Rough figures, taken from calculations and perturbed at random

When Hf-vacancy-assisted migration of Hf-site Ti in polar orthorhombic HfO2 in Pca21, #29 (net charge -4) is calculated with approximate r²SCAN, the migration barrier (along [0 0 1]) is 2.24 eV.